Surrogate-model predictions

monoclinic InGaZnO4 (IGZO) (P2/m), silicon-yttrium pair (Si_Zn–Y_Ga), chemically ordered alloy by surrogate HSE06 -> association energy (energy cost of separating the pair) for Si_Zn[2+] + Y_Ga[0] → (Si_Zn-Y_Ga)[2+] 0.16 eV
corundum alumina (R-3c), Ni_i diffusion, q = +1 by ML-predicted r2SCAN -> migration barrier 2.05 eV
HfO2 (Pca21), F on O's site next to interstitial Ni by ML-estimated HSE06 -> association energy (energy cost of separating the pair) for neutral pair from neutral constituents 0.8 eV
rutile germanium dioxide (P4_2/mnm), V_Ge-mediated Lu_Ge diffusion, q = -5 by ML-r2SCAN -> migration barrier 2.83 eV
4H-silicon carbide, chlorine-sulfur pair (Cl_C–S_C) by estimated HSE06 -> association energy (energy cost of separating the pair) for EF = Ev + Eg/2 -1.38 eV
tetragonal zirconia (P4_2/nmc), Ni_i diffusion, q = +2 by ML-HSE06 -> migration barrier 2.28 eV
Ge (germanium), gold-silicon pair (Au_Ge–Si_Ge) by surrogate HSE06 (remark: shallow levels aren't counted) -> (-/2-) double acceptor level above the valence band 0.69 eV
AlN (aluminum nitride), phosphorus-nitrogen pair (P_N–N_i) by surrogate HSE06 -> association energy (energy cost of separating the pair) for P_N[+] + N_i[+] → (P_N-N_i)[2+] 1.66 eV
ZnO (zinc oxide), tantalum-lithium pair (Ta_Zn–Li_i) by ML-estimated HSE06 -> association energy (energy cost of separating the pair) for neutral pair from neutral constituents -0.5 eV
GaSb (gallium antimonide), chlorine-cobalt pair (Cl_Sb–Co_i) by estimated HSE06 (remark: shallow levels aren't counted) -> (3+/2+) triple donor level below the conduction band 0.71 eV
orthorhombic yttrium fluoride (Pnma), Ga_i diffusion, q = -1 by ML-r2SCAN -> migration barrier 0.62 eV
alpha-quartz silica (P3_221), carbon-nitrogen pair (C_Si–N_i) by estimated HSE06 -> association energy (energy cost of separating the pair) for C_Si[0] + N_i[-] → (C_Si-N_i)[-] 1.22 eV